ML-r2SCAN+rVV10 predicts that the tellurium–potassium anti-site defect pair in Al2NaKTe2S2 (P4212) (charge: 0) has an energy to exchange two nearby atoms of 2.97 eV. ML-DFT (r2SCAN) gives the silver–zinc anti-site defect pair in Ag5NiZn (P4/mmm) (charge: 0) an energy to exchange two nearby atoms of -0.10 eV. ML-DFT (r2SCAN) predicts that the barium–indium anti-site defect pair in In8Ba19N7 (Fm-3m) (charge: 0) has an energy to exchange two nearby atoms of 1.96 eV. ML-DFT (r2SCAN) gives Fe and V on each other's sites in Hf2V3Fe (R-3m) (charge: 0) an energy to exchange two nearby atoms of 0.26 eV. ML-DFT (r2SCAN) predicts that the germanium–lead anti-site defect pair in SnGe5PbSe7 (R3m) (charge: 0) has an energy to exchange two nearby atoms of -0.02 eV. ML-DFT (r2SCAN) predicts that the thallium–cadmium anti-site defect pair in Tl11Cd2Rb5 (Amm2) (charge: 0) has an energy to exchange two nearby atoms of 0.11 eV. ML-DFT (r2SCAN) predicts that Pd and Rh on each other's sites in Ca4RhPd2 (R-3m) (charge: 0) has an energy to exchange two nearby atoms of 0.00 eV. ML-DFT (r2SCAN) gives the gadolinium–antimony anti-site defect pair in GdSbO4 (C2/c) (charge: 0) an energy to exchange two nearby atoms of 2.81 eV. ML-DFT (r2SCAN) gives Cu and Mn on each other's sites in Cu2MnSiTe4 (Pmn21) (charge: 0) an energy to exchange two nearby atoms of 0.15 eV. ML-DFT (r2SCAN) gives the lanthanum–gold anti-site defect pair in Au5La (P6/mmm) (charge: 0) an energy to exchange two nearby atoms of 2.92 eV. ML-DFT (r2SCAN) predicts that the fluorine–magnesium anti-site defect pair in F2MgNi2 (Immm) (charge: 0) has an energy to exchange two nearby atoms of 2.58 eV. ML-DFT (r2SCAN) gives the silicon–cobalt anti-site defect pair in Co2Ti3Si3 (Cmcm) (charge: 0) an energy to exchange two nearby atoms of 1.63 eV. ML-r2SCAN+rVV10 gives the copper–arsenic anti-site defect pair in CuAs10 (P-1) (charge: 0) an energy to exchange two nearby atoms of 1.66 eV. ML-DFT (r2SCAN) gives the strontium–vanadium anti-site defect pair in VSrGe (P4/nmm) (charge: 0) an energy to exchange two nearby atoms of 3.39 eV. ML-DFT (r2SCAN) gives the magnesium–iridium anti-site defect pair in Ir6Mg2B (Fm-3m) (charge: 0) an energy to exchange two nearby atoms of 1.97 eV. ML-DFT (r2SCAN) predicts that the iron–germanium anti-site defect pair in Fe3Ge (Pm-3m) (charge: 0) has an energy to exchange two nearby atoms of 1.84 eV. ML-DFT (r2SCAN) gives the iridium–ruthenium anti-site defect pair in IrRuPb2O6 (C2/m) (charge: 0) an energy to exchange two nearby atoms of -0.01 eV. ML-DFT (r2SCAN) predicts that the sulfur–nitrogen anti-site defect pair in CdSN2 (R-3m) (charge: 0) has an energy to exchange two nearby atoms of 3.56 eV. ML-DFT (r2SCAN) gives Ca and Pt on each other's sites in CaPt3Si2 (C2/m) (charge: 0) an energy to exchange two nearby atoms of 3.24 eV. ML-DFT (r2SCAN) predicts that the silicon–tellurium anti-site defect pair in Sr23Si8TeO40 (P2) (charge: 0) has an energy to exchange two nearby atoms of 3.32 eV. ML-DFT (r2SCAN) predicts that the gallium–palladium anti-site defect pair in GaPd3 (I4/mmm) (charge: 0) has an energy to exchange two nearby atoms of 1.04 eV. ML-DFT (r2SCAN) gives the carbon–gold anti-site defect pair in V2CAu (P63/mmc) (charge: 0) an energy to exchange two nearby atoms of 3.99 eV. ML-DFT (r2SCAN) gives the nitrogen–carbon anti-site defect pair in C8HN4O2Rb (P21/c) (charge: 0) an energy to exchange two nearby atoms of 0.86 eV. ML-r2SCAN+U predicts that the copper–polonium anti-site defect pair in CuPoO3 (R-3) (charge: 0) has an energy to exchange two nearby atoms of 1.90 eV. ML-r2SCAN+rVV10 predicts that the lanthanum–indium anti-site defect pair in InLaSrS4 (Pmc21) (charge: 0) has an energy to exchange two nearby atoms of 1.48 eV. ML-DFT (r2SCAN) gives the magnesium–yttrium anti-site defect pair in MgYLa2O (P4/mmm) (charge: 0) an energy to exchange two nearby atoms of 1.18 eV. ML-r2SCAN+rVV10 predicts that the tin–thallium anti-site defect pair in Sn2Tl4Na2Cs3 (Immm) (charge: 0) has an energy to exchange two nearby atoms of 0.05 eV. ML-DFT (r2SCAN) predicts that the copper–tin anti-site defect pair in Sn2Cu2Sr (P-1) (charge: 0) has an energy to exchange two nearby atoms of 0.99 eV. ML-DFT (r2SCAN) predicts that the nitrogen–arsenic anti-site defect pair in CuAsN2 (I-42d) (charge: 0) has an energy to exchange two nearby atoms of 4.51 eV. ML-DFT (r2SCAN) gives the aluminum–rhodium anti-site defect pair in AlRh3 (P2/m) (charge: 0) an energy to exchange two nearby atoms of 0.75 eV. ML-DFT (r2SCAN) gives the rhodium–magnesium anti-site defect pair in Rh2ReCo3Zr2Mg2Gd (P-1) (charge: 0) an energy to exchange two nearby atoms of 1.29 eV. ML-DFT (r2SCAN) predicts that the nickel–niobium anti-site defect pair in NiNbRu2 (Fm-3m) (charge: 0) has an energy to exchange two nearby atoms of 0.63 eV.